| Formula | Space group | System | Functional | Remark | Result |
|---|---|---|---|---|---|
| amorphous Si$_{0.54}$Ca$_{0.34}$Zr$_{0.12}$O$_{1.11}$N$_{0.37}$ | - | - | ML-r2SCAN+rVV10 | a learned potential made the glass | ΔE$_{form}$ -2.72 eV/atom |
| CaSc4O7 | Pmn21 | neutral Sc vacancy, Sc-rich | ML-DFT-r2SCAN | - | formation energy 12.20 eV |
| Ti$_{2}$O$_{3}$(0001)/hexagonal CdS(11$\bar{2}$0) stack | - | - | ML-r2SCAN+rVV10 | this method failed a lab check | ideal work of separation 1.39 J m⁻² |
| In2SiO5 | C2/m | Si and In on each other's sites, charge: 0 | ML-DFT-r2SCAN | - | formation energy of a close antisite pair 2.99 eV |
| interface between a-SrTiO$_{3}$ and GaN | - | - | ML-r2SCAN with hybrid band edges | a learned potential made the glass; this method failed a lab check | conduction-band offset ΔE$_{c}$ (insulator relative to the semiconductor) 1.69 eV |
| tetragonal Y$_{5}$GaTe$_{4}$ | I4/m | - | ML-DFT-r2SCAN | - | K$_{0}$ 61 GPa |
| trigonal CaMgCu$_{2}$P$_{2}$ | P$\bar{3}$m1 | (0001)-oriented surface | ML-r2SCAN+rVV10 | - | E$_{vac}$ − E$_{F}$ 2.40 eV |
| Cs$_{2}$TeCl$_{6}$(100)/trigonal SiO$_{2}$(10$\bar{1}$0) heterointerface, fit 2 | - | - | ML-r2SCAN+rVV10 with HSE06 band edges | - | valence band offset (film relative to the substrate) 2.76 eV |